Machine-learning estimates, not calculations

formula; theory; remark; work of separation [J/m²]
hexagonal Pt2Ge(10-10)/cubic AgSbF6(100) interface; surrogate r2SCAN+rVV10; this method failed a lab check: work of separation; 0.95
CuAu-I-type MnPt(101)/hexagonal MoC(10-10) interface; surrogate r2SCAN+rVV10; -; 3.8
D03 LaMg3(110)/hexagonal BaAgP(10-10) interface; surrogate r2SCAN+rVV10; this method failed a lab check: work of separation; 1.2
Cmcm ZrSi2(010) on P63/mcm Ta5N6(10-10); surrogate r2SCAN+rVV10; -; 4.6
hexagonal TaB2(10-11)/CrVO4-type InVO4(010) interface; surrogate r2SCAN+rVV10; this method failed a lab check: work of separation; 1.05
P63/mmc Tc(10-11) on Fd-3m ScNi2(100); surrogate r2SCAN+rVV10; -; 4.42
rhombohedral RbTmS2(0001)/orthorhombic PbCl2(001) interface; surrogate r2SCAN+rVV10; -; 0.27
cubic Laves phase NdMg2(110)/rhombohedral RbLuSe2(10-14) interface; surrogate r2SCAN+rVV10; this method failed a lab check: work of separation; 0.84